Within ML-r2SCAN with HSE06 band edges, Hf3Si2 on 6H-SiC(0001) (remark: this method failed a lab check) is found to have an E_c − E_F at the interface of 0.72 eV.

Within ML-r2SCAN and r2SCAN+rVV10, Ag6VNbS8 (space group P-4m2, #115) is found to have a static dielectric constant κ of 5.49.

SrHf3ZrW2O14 (space group C2/c) was studied in ML-r2SCAN+U, where its effective mass of holes equals 8.1 m_0.

K2HgO2(110) surface (space group I4/mmm, #139) was studied in ML-r2SCAN+rVV10, where its E_surf equals 0.32 J/m2.

An isolated Mo solute atom in V (space group Im-3m, #229) was studied in ML-r²SCAN, where its enthalpy of dissolution of the solute from its elemental form equals -0.25 eV.

Within ML-r2SCAN+rVV10, In3P(11-20) surface (space group R-3m, #166) is found to have a vacuum work function of 4.05 eV.

Within ML-r2SCAN+rVV10, monolayer h-BN on a Pd(110) electrode is found to have an unrelaxed work of separation W_sep of 0.74 J/m2.

Within ML-HSE06, RuOS (space group Pnnm, #58) is found to have a predicted electronic band gap of 1.53 eV.